Calculated results with some random noise added

When In on Hf's site next to Mg on Hf's site in monoclinic HfO2 (space group P21/c) is calculated with approximate HSE06 (remark: the host may rearrange around In_Hf–Mg_Hf(+2); the host may rearrange around In_Hf(+1); the host may rearrange around Mg_Hf(+1)), the pair binding energy ((In_{Hf}-Mg_{Hf})⁺² from In_{Hf}⁺¹ + Mg_{Hf}⁺¹, energy cost of separating the pair) is 0.74 eV.
When Hf-site Ti paired with Hf-site Ga in ordered Hf₀.₅Zr₀.₅O₂ (space group No. 7) (ordered alloy structure) is calculated with approximate HSE06 (remark: some electrons of Ga_Hf–Ti_Hf(-4) may be the host's own; the host may rearrange around Ga_Hf–Ti_Hf(-4); some electrons of Ga_Hf(-3) may be the host's own; the host may rearrange around Ga_Hf(-3)), the pair binding energy (n-type limit, EF = Ec, energy cost of separating the pair) is -0.2 eV.
When Si-site Ti paired with C-site N in 4H-SiC (space group No. 186) is calculated with approximate HSE06, the pair binding energy ((N_{C}-Ti_{Si})⁰ from N_{C}⁺¹ + Ti_{Si}⁻¹, energy cost of separating the pair) is 1.3 eV.
When a vacant Hf site paired with Hf-site Ti in zircon-type HfSiO₄ is calculated with approximate HSE06 (remark: Ti_Hf–v_Hf(-5) may not be converged; v_Hf(-4) may not be converged), the pair binding energy ((Ti_{Hf}-Va_{Hf})⁻⁵ from Ti_{Hf}⁻¹ + Va_{Hf}⁻⁴, energy cost of separating the pair) is -1.27 eV.
We ran approximate HSE06 on a Zn-on-Ga antisite defect paired with Ga-site Sn in ZnGaInO₄ (space group No. 10) (ordered alloy structure) and found that its pair binding energy ((Sn_{Ga}-Zn_{Ga})⁰ from Sn_{Ga}⁺¹ + Zn_{Ga}⁻¹, energy cost of separating the pair) is 0.63 eV.
We ran approximate HSE06 on Al-site Ge paired with Al-site Ga in sapphire (Al₂O₃) and found that its pair binding energy (EF = Ev + Eg/2, energy cost of separating the pair) is 0.08 eV.
When Ga-site Si paired with Ga-site Mg in wurtzite GaN (space group No. 186) is calculated with approximate HSE06, the pair binding energy (p-type limit, EF = Ev, energy cost of separating the pair) is 0.39 eV.
We ran approximate HSE06 on Mo-site W paired with S-site N in molybdenite (MoS₂) (space group No. 194) and found that its pair binding energy ((N_{S}-W_{Mo})⁻¹ from N_{S}⁻¹ + W_{Mo}⁰, energy cost of separating the pair) is -0.01 eV.
We ran approximate HSE06 on N on O's site next to a vacancy of La in hexagonal La2O3 (space group P-3m1) (remark: N_O–v_La(+4) may not be converged; the host may rearrange around N_O(+7); N_O(+7) may not be converged; the host may rearrange around v_La(0)) and found that its pair binding energy (Fermi level at the host's own trapped hole's level, energy cost of separating the pair) is 3.75 eV.
When a vacant As site paired with As-site S in cubic GaAs is calculated with approximate HSE06 (remark: S_As–v_As(-1) can rearrange into a lower defect; the host may rearrange around S_As–v_As(-1); S_As–v_As can rearrange into a lower defect; v_As can rearrange into a lower defect), the pair binding energy (n-type limit, EF = Ec, energy cost of separating the pair) is 0.68 eV.
We ran approximate HSE06 on In-site Zn paired with In-site Sn in zinc-blende InP and found that its pair binding energy (neutral pair from neutral constituents, energy cost of separating the pair) is 1.54 eV.
When interstitial O paired with O-site S in α-quartz SiO₂ is calculated with approximate HSE06, the pair binding energy ((S_{O}-Oᵢ)⁺¹ from S_{O}⁺¹ + Oᵢ⁰, energy cost of separating the pair) is 3.3 eV.